Learned estimates of DFT results for possibly hypothetical materials (not simulated directly)

compound	method	remark	modulus of elasticity in tension [GPa]
amorphous C71Si18N5H6 at 3.193 g/cm³	ML-r2SCAN+rVV10	a learned potential made the glass	450
amorphous SnInAlGaOx (Sn:In:Al:Ga = 55:21:17:7)	ML-r2SCAN+rVV10	a learned potential made the glass	130
amorphous Al55Cu45 oxide	ML-r2SCAN+rVV10	a learned potential made the glass	118
amorphous YTiHfZrOx (Y:Ti:Hf:Zr = 59:22:12:7)	ML-r2SCAN+rVV10	a learned potential made the glass	123
amorphous SnHfGaOx (Sn:Hf:Ga = 83:10:7)	ML-r2SCAN+rVV10	a learned potential made the glass	131
amorphous Si-B-Al-O-N (cation ratio Si:B:Al = 64:31:5, N/(N+O) = 0.43)	ML-r2SCAN+rVV10	a learned potential made the glass	117
amorphous AlNbOx (Al:Nb = 51:49)	ML-r2SCAN+rVV10	a learned potential made the glass	103
amorphous Cu73Si27 oxide	ML-r2SCAN+rVV10	a learned potential made the glass	70